ML estimates for possibly hypothetical materials (not first-principles results):

Compound  Symmetry  System  Functional  Result
Ca7DySc8C12  No. 46  (210) face  ML-r2SCAN meta-GGA  WF 2.8 eV
RaMg2RuH8  P42/mmc  -  ML-r2SCAN meta-GGA  average electron effective mass 0.6 m₀